Estimated by a model fitted to DFT

With surrogate r2SCAN, we obtain for Y substituting Si and migrating via a Si vacancy in charge state +1 in SiC (3C) an energy barrier for diffusion (excluding formation) of 6.11 eV. With estimated HSE06, we obtain for the interstitial Pd atom carrying total charge 0 in HfO2 (Pca21) (polar orthorhombic) a migration barrier of 1.21 eV. Calculations on I interstitial [-1] in θ-Al2O3 with estimated HSE06 yield a rate-limiting migration barrier of 1.06 eV. Calculations on Si migration by the interstitial mechanism in WS2 (P63/mmc) (bulk 2H, charge 0) with ML-HSE06 yield an activation energy for migration of 0.85 eV. With surrogate r2SCAN, we obtain for the 0 state of Ga atom at an interstitial site in SiO2 (α-quartz) a migration barrier of 0.69 eV. With surrogate r2SCAN, we obtain for the 0 state of As-site C with an adjacent As vacancy in zinc-blende AlAs a migration barrier of 2.59 eV. With ML-predicted r2SCAN, we obtain for boron hopping via vacancies in Y2O3 (Ia-3) (bixbyite, on Y's site, paired with a vacancy of Y, charge -3) a diffusion barrier of 2.17 eV. With surrogate r2SCAN, we obtain for Si_Co–V_Co pair in Co (P63/mmc) (hcp) a migration enthalpy of 0.8 eV. Calculations on Ni on the N site paired with a N vacancy in WC-type TaN with ML-estimated r2SCAN yield a rate-limiting migration barrier of 4.32 eV. Calculations on Ag atom at an interstitial site carrying total charge +2 in InP (F-43m) (zinc-blende) with surrogate r2SCAN yield a kinetic barrier to long-range diffusion of 0.77 eV. Calculations on the W_Zn–V_Zn complex carrying total charge +2 in ZnS (F-43m) (zinc-blende) with ML-predicted r2SCAN yield a migration barrier of 1.94 eV. With ML-HSE06, we obtain for interstitially diffusing Ta with charge +1 in YOF (rhombohedral) a migration barrier of 1.72 eV. With ML-predicted r2SCAN, we obtain for W interstitial in charge state +2 in β-Ga2O3 a migration barrier of 1.28 eV. With surrogate r2SCAN, we obtain for the Li_Ga–V_Ga complex in the -5 charge state in zinc-blende GaP an energy barrier for diffusion (excluding formation) of 1.78 eV. Calculations on Zn on interstitial sites with charge 0 in diamond with ML-r2SCAN yield a diffusion barrier of 2.17 eV. Calculations on Fe(i) with charge +1 in ZrSiO4 (zircon-type) with ML-HSE06 yield a diffusion barrier of 0.44 eV. Calculations on As on interstitial sites, q = -1 in bixbyite Sc2O3 with ML-estimated r2SCAN yield an activation energy for migration of 1.41 eV. Calculations on H migration by the interstitial mechanism in WSe2 (P63/mmc) (bulk 2H, charge -1) with surrogate r2SCAN yield a migration barrier of 0.97 eV. Calculations on vacancy-mediated Mg diffusion in NiSi2 (Fm-3m) (fluorite-type, on Si's site, paired with a vacancy of Si) with ML-predicted r2SCAN yield a hopping barrier for long-range diffusion of 1.98 eV. Calculations on interstitial Bi diffusion in ZrO2 (P21/c) (monoclinic, charge +3) with ML-r2SCAN yield a migration barrier of 2.18 eV. Calculations on diffusing He interstitials in Ir (Fm-3m) (fcc) with ML-r2SCAN yield a hopping barrier for long-range diffusion of 0.26 eV. Calculations on S migration by the vacancy mechanism in ZnSe (F-43m) (zinc-blende, on Se's site, paired with a vacancy of Se, charge 0) with surrogate r2SCAN yield an activation energy for migration of 2.23 eV. Calculations on Au_int [-1] in rhombohedral LaAlO3 with surrogate HSE06 yield a kinetic barrier to long-range diffusion of 1.06 eV. With surrogate r2SCAN, we obtain for interstitial B with charge +3 in Si3N4 (β-phase) a hopping barrier for long-range diffusion of 0.65 eV.